orthorhombic Pd5Zn3 in Cmmm, neutral Pd monovacancy, Pd-rich by ML-r²SCAN => formation energy 1.23 eV
monoclinic PdRb4O4 in C2/m by ML-r²SCAN => shear modulus 13.0 GPa
rhombohedral GeSb2Se4 in R3m, O atom occupying a Sb lattice site by ML-HSE06 (remark: further charges may be stable) => transition level above valence band (0/-1) 0.00 eV
GaSb0.6875As0.3125/AlSb0.8125As0.1875 heterostructure, strained to InAs (110) by ML-HSE06 + spin-orbit coupling (remark: this method failed a lab check) => electron barrier from the first layer into the second 0.78 eV
trigonal CrLiTe2 in P-3m1, (01-14) surface, from the bulk band edges by ML-HSE06 => ionization potential 4.91 eV
orthorhombic ScRbSe2 in Fddd by ML-r2SCAN+rVV10 and HSE06 => static dielectric constant 12.8
orthorhombic Al3Pd in Cmcm, (010) surface by ML-RPBE => adsorption energy of H by RPBE -0.12 eV
YScSn3Te3Au2 in P4mm, (103) surface by ML-r²SCAN => surface energy 0.45 J/m²
glassy (TiO2)0.647(Bi2O3)0.176(TeO2)0.176 by ML-r2SCAN with HSE06's shift (remark: a learned potential made the glass; this method failed a lab check) => predicted Tauc gap 3.66 eV
orthorhombic Ir4B3 in Pnma, (011) surface by ML-r²SCAN => work function 5.22 eV
Cs2ZnO2 in I4/mmm by ML-HSE06 => static dielectric constant 8.8
GeSi2As3 in C2/m, Se on As's site by ML-HSE06 (remark: further charges may be stable) => transition level above valence band (+1/0) 1.18 eV
glassy (SiO2)0.726(B2O3)0.14(Al2O3)0.134 by ML-r2SCAN+rVV10 (remark: a learned potential made the glass) => formation energy -2.90 eV/atom
cubic Al6Mg4O13 in I-43m by ML-r²SCAN (remark: without LO-TO splitting) => highest zone-center phonon frequency 869 cm⁻¹
CsCrO3Cl in Pnma by ML-r²SCAN => hole mass 11.0 m_e
monoclinic ScRb2CsTe3 in C2/m by ML-HSEsol (remark: without LO-TO splitting) => highest zone-center phonon frequency 270 cm⁻¹
SrCuAs(0001) [P63/mmc]/SiS2(110) [Ibam] junction, coincidence cell 2 by ML-r2SCAN+rVV10 with HSE06 band edges => valence offset (film less substrate) 3.59 eV
ML WSSe (S side down) on a Sn(101) electrode by ML-r2SCAN+rVV10 with HSE06 band edges (remark: this method failed a lab check) => electron barrier 0.53 eV
hexagonal Ti3SiO2 in P63/mmc by ML-HSE06 => predicted band gap 0.00 eV
triclinic V4Bi6CaO20 in P-1, S atom occupying an O lattice site, growth conditions most conducive to defect formation by ML-r2SCAN with HSE06 band edges (remark: further charges may be stable) => formation energy with Fermi level in mid gap 2.00 eV
glassy Zr0.95Sc0.05O1.775N0.134 by ML-r2SCAN+rVV10 (remark: a learned potential made the glass) => formation energy -3.51 eV/atom
Ga0.5625In0.4375As/Hg0.25Cd0.75S0.9375Se0.0625 heterostructure, strained to GaAs (001) by ML-HSE06 + spin-orbit coupling (remark: this method failed a lab check) => electron barrier from the first layer into the second -0.45 eV
monoclinic V2P3Ir3Pt3 in Cm by ML-r²SCAN => predicted band gap 0.00 eV
hexagonal TaLiO2 in P63/mmc by ML-r2SCAN+U => hole mass 0.75 m_e
triclinic AgNi3ZnSb3O9 in P-1 by ML-HSE06 => predicted band gap 2.86 eV
Cr3Be on amorphous ZrO2 by ML-r²SCAN (remark: a learned potential made the glass) => unrelaxed work of separation 3.21 J/m²
monoclinic InTm2Na3Se6 in C2/m, Mg atom occupying a Tm lattice site by ML-r2SCAN+rVV10 with HSE06 band edges (remark: further charges may be stable; 4f levels left out) => transition level above valence band (0/-1) 0.31 eV
β-Ga2O3/β-Al1.25In0.5Ga0.25O3 heterostructure, strained to β-Al0.5In0.5GaO3 (010) by an ML model of a dielectric-dependent hybrid + spin-orbit coupling (remark: this method failed a lab check) => electron barrier from the first layer into the second 0.48 eV
hexagonal Sn4Fe2Ga12Hf9 in P63/mmc by ML-r²SCAN => predicted band gap 0.00 eV
glassy Ge11B5S84 (at.%) by ML-r2SCAN+rVV10 (remark: a learned potential made the glass) => Young's modulus 11.1 GPa
trigonal Mo3InLiO8 in P3m1, Zn atom occupying a Li lattice site, growth conditions most conducive to defect formation by ML-r2SCAN with HSE06 band edges (remark: further charges may be stable) => formation energy with Fermi level in mid gap 0.07 eV
hexagonal Cr4VK6Cl2F18 in P63/mmc, (10-12) surface, from the bulk band edges by ML-r2SCAN+U+rVV10 => ionization potential 4.49 eV